# Approximate values from a learned model for materials that may not exist (not first-principles results)

With ML-r2SCAN, we obtain for amorphous silicon boron niobium oxide (Si₀.₅₈B₀.₂₄Nb₀.₁₈O₁.₉₇) (remark: a learned potential made the glass) a DC dielectric constant of 5.14. Calculations on amorphous aluminum scandium silicon oxide (Al₀.₇₆Sc₀.₂Si₀.₀₄O₁.₅₂) with ML-r2SCAN (remark: a learned potential made the glass) yield a DC dielectric constant of 10.3.